Estimates, from a fitted model

For each compound: ML-estimated band gap E_g [eV]; ML-estimated electronic dielectric constant; ML-estimated melting temperature [K]; ML-estimated Debye temperature θ_D [K]; ML-estimated thermal conductivity κ [W/mK]
Na2S4Zn3: 3.57 4.48 1309 303 1.93
AgCs2O4V: 2.86 3.24 1096 187 0.77
BrCo2H3O3: 3.35 3.29 927 322 3.42
Ni0.1Ba1.9CoWO6: 2.51 4.57 1998 369 2.81
CuN4S3.84O0.16Cl2: 2.07 4.29 403 198 2.01
ZnF1.9Y0.1: 6.86 2.29 1157 376 3.01
MnSe0.5S0.5 (P63mc): 3.16 5.6 1570 225 3.49
Pb0.75Cu0.25S (Fm-3m, No. 225): 0.75 12.7 1042 185 0.82
Si0.8C0.2: 1.12 10.2 1656 754 53
AsMnS3 (R-3, No. 148): 2.11 7.0 938 252 3.24
PRb3: 0.87 6.3 873 142 0.76
Pb0.6Ba0.4Se: 1.23 10.1 1363 179 0.73
As2InO7Rb: 4.08 2.90 1355 333 2.50
AgAlSr2Te4: 1.67 6.9 1294 183 0.68
(FH4)3TaO8 (I-42m): 5.73 2.30 428 320 1.24
K4Zr3Se14: 1.88 6.6 1056 192 1.19
Cs6Ge3Na6S16W2: 2.12 3.88 1011 180 0.71
PdSnS: 0.64 20.1 1181 281 3.06
BiOPdS: 0.64 13.6 1163 224 1.66
CeCuSe3: 0.85 11.7 1255 219 1.10
Ag3TaS3.2O0.8: 2.24 5.1 1042 149 0.52
EuS0.6Te0.4: 1.82 6.1 1978 225 1.92
BaK2S2Se2Sn (P3_221, No. 154): 2.85 4.34 1160 187 0.89
MgAg0.98Li0.02Sb: 0.48 19.3 1048 219 4.69